* SrPdCuSbP (#129): ML-r2SCAN meta-GGA width of hyperbolic range 0.000 eV
* ZnGa6 (P4/nbm): ML-r2SCAN meta-GGA reflectance (550 nm) 85.2 %
* MnAlInGaCuGe (Fmmm): ML-r2SCAN meta-GGA net moment 0.000 μB per atom
* B-terminated CuAl2-type Mo2B(001) with a Tl(0001) overlayer: ML-r2SCAN+rVV10 (remark: this method failed a lab check) contact angle 0 degrees